monoclinic Pd<sub>2</sub>Ca<sub>5</sub> [C2/c, #15] by ML-r2SCAN -> ρ(300 K) 25.7 micro-ohm cm
ScF3 [Cmcm] by ML-r²SCAN+rVV10 -> bulk elastic modulus 75 GPa
Ti3GaN2 [P63/mmc], (0001) surface by ML-r2SCAN -> oxygen adsorption energy calculated with the r²SCAN functional -3.46 eV
monoclinic Ca<sub>8</sub>Ge<sub>2</sub>Te<sub>5</sub>Au<sub>4</sub>Se<sub>9</sub> [C2, #5] by ML-r²SCAN+rVV10 (remark: without LO-TO splitting) -> highest phonon wavenumber at q = 0 (without LO–TO splitting) 272 cm-1
(1 1 0) tetragonal GaAuZn<sub>2</sub>Se<sub>4</sub> surface [I-42m, #121] by ML-RPBE -> hydrogen adsorption energy calculated with the RPBE functional 0.77 eV
Al(001) on top of B-terminated TiB<sub>2</sub>(0001) by ML-r²SCAN+rVV10 (remark: this method failed a lab check) -> work of separation 3.62 J m-2
amorphous HfO<sub>2</sub> covered by Sr<sub>3</sub>Ir, interfacial oxygen 4.5 nm⁻² by ML-r2SCAN (remark: a learned potential made the glass) -> rigid work of separation 2.79 J m-2
cubic ZnS(110) deposited on InSe(0001) [P-6m2] by ML-r²SCAN+rVV10 with HSE06 band edges -> valence band offset of ZnS with respect to InSe -1.02 eV
RuAl(110) on top of Sr-terminated SrSnO<sub>3</sub>(010) by ML-r²SCAN+rVV10 with HSE06 band edges -> Schottky barrier to the conduction band 0.20 eV
Sc4V4O11 [P1] by ML-r2SCAN -> average lattice thermal conductivity κ<sub>L</sub> at 300 K without isotope scattering (Boltzmann transport equation, r2SCAN) 9.6 W/(m·K)
SiAsTe glass (atomic ratio Si:As:Te = 8:25:67) by an ML model of a learned potential -> density (d) 5.24 g/cc
(101) IrTb6Br10 surface [P-1], from the bulk band edges by ML-r²SCAN+rVV10 (remark: 4f levels left out) -> E<sub>vac</sub> − E<sub>VBM</sub> 4.08 eV
rhombohedral C<sub>18</sub>H<sub>12</sub>Cl<sub>3</sub>OP [R-3m, #166] by ML-r2SCAN -> direction-averaged coefficient of linear thermal expansion (CLTE) at 300 K 23.8 ppm/K
(1 1 -2) monoclinic VS<sub>2</sub>Cu<sub>2</sub> surface [C2/m, #12] by ML-r²SCAN+D4 -> surface formation energy 0.61 J m-2
rhombohedral Sb<sub>4</sub>As<sub>2</sub>S<sub>6</sub>O<sub>9</sub> [R-3m, #166] by ML-r²SCAN+rVV10 -> E<sub>form</sub> -0.98 eV atom⁻¹
defect spinel Ti<sub>3</sub>Zn<sub>2</sub>O<sub>8</sub>, Sc<sub>Ti</sub> center by an ML model of the study of a defect (r²SCAN, against HSE06's band edges, with one trapped carrier's self-interaction removed) (remark: further charges may be stable) -> defect formation energy for a midgap Fermi level, minimized over the allowed atomic chemical potentials 0.88 eV
interface of Al<sub>0.6875</sub>Ga<sub>0.3125</sub>P<sub>0.0625</sub>Sb<sub>0.9375</sub> with GaAs<sub>1−x</sub>Sb<sub>x</sub> (x = 0.9375) grown on GaSb(110) by ML-HSE06 with spin–orbit coupling (remark: this method failed a lab check) -> valence band offset of Al<sub>0.6875</sub>Ga<sub>0.3125</sub>P<sub>0.0625</sub>Sb<sub>0.9375</sub> with respect to GaAs<sub>0.0625</sub>Sb<sub>0.9375</sub> -0.33 eV
TiFeO3 [R-3], Fe and Ti on each other's sites, charge: 0 by ML-r²SCAN+rVV10 -> site-exchange energy for two neighboring atoms 1.03 eV
Ca<sub>5</sub>Si<sub>3</sub> deposited on ZnO(0001) by ML-r²SCAN with HSE06 band edges (remark: this method failed a lab check) -> Schottky barrier to the conduction band -0.51 eV
Cu<sub>3</sub>Au(111)–HfSe<sub>2</sub> monolayer interface by ML-r²SCAN+rVV10 with HSE06 band edges (remark: this method failed a lab check) -> Schottky barrier to the conduction band 0.19 eV
Co2Sn3Sb3Ir4Pt6 [Pmma] by ML-r2SCAN -> ρ(300 K) 32.0 micro-ohm cm
HfNTe [Pmmn], neutral N vacancy, N-rich by ML-r²SCAN+rVV10 -> E<sub>form</sub> 2.75 eV
HfOs deposited on ZnSe(001) by ML-r2SCAN -> interfacial energy 0.82 J m-2
triclinic Tb<sub>2</sub>PtPb<sub>2</sub>O<sub>14</sub>Cr<sub>2</sub> [P-1, #2] by ML-r²SCAN+U and HSE06 -> high-frequency dielectric constant ε<sub>∞</sub> 4.70